Compound; Symmetry; System; Method; Remark; Result
In₀.₂₅Ga₀.₇₅As₀.₁₂₅Sb₀.₈₇₅/AlAs₁₋ₓSbₓ (x = 0.9375) interface on GaSb(001); -; -; ML-HSE06+SOC; this method failed a lab check; valence band offset of In₀.₂₅Ga₀.₇₅As₀.₁₂₅Sb₀.₈₇₅ with respect to AlAs₀.₀₆₂₅Sb₀.₉₃₇₅ 0.5 eV
srebrodolskite (Ca₂Fe₂O₅); -; (210) facet; an ML model of the study of adsorption in HSE06+D4 (starting from r2SCAN's structures); -; energy of adsorption of OH from the D4-corrected HSE06 hybrid functional 0.0 eV
Ti3Cu4MoO8; R3c; interstitial O; ML-HSE; further charges may be stable; donor level (+/0) above Ev 0.4 eV
LaScO₃/PbTiO₃ interface on SrTiO₃(001); -; -; an ML model of a dielectric-dependent hybrid+SOC; this method failed a lab check; conduction band offset of PbTiO₃ with respect to LaScO₃ -2.8 eV